Estimates, from a fitted model

# ML-estimated energy gap [eV]
Zn1.1Ga1.8Ge0.07Si0.03O4 = 4.55
InCaSe3 = 1.99
Na2OsBr6 = 1.80
ErNi0.96Sb0.99O0.01 = 0.17
SmVSe2O8 = 2.65
Cr0.95ErO6TeTi0.05 (P-31c, no. 163) = 2.72
Mg0.04Ba0.96O (Fm-3m, no. 225) = 4.20
NiCu2O3 (Pmmn, no. 59) = 1.36
Zn2CdFeAgS5 = 1.87
Ba3O5S2Sc2Zn2 = 3.60
GeS0.27O0.73 (Pnma) = 2.06
AgBrF6 = 3.20
DyV1.98BiAs0.02O8 = 2.64
Ag2ZnGeSe4 = 1.61
Pb(WO4)2 = 2.75
Nd2Si3BP3O18 = 7.74
Sn0.84Ge0.16Se = 0.87
MgS0.53Mo0.47O4 = 4.71
B5.61Si0.39As = 3.13
Si0.06O0.06Pb0.94Se0.94 = 0.37
Cu0.97Co0.03Cl2 = 2.27
Eu0.2La1.8O3 = 4.12
AuSeF = 1.71
Ce0.36Sm0.64O1.9 = 3.04